These calculated values have been blurred a little, so none is exact

4H-SiC, Be at a site normally held by Si in the first coordination shell of one As atom in place of a host Si atom | approximate HSE06 | binding energy (positive if they attract) (between neutral defects) 2.95 eV
β-Ga2O3 (C2/m), S on the O sublattice directly beside the V_O defect | approximate HSE06 | binding energy of the pair in charge state +4 0 eV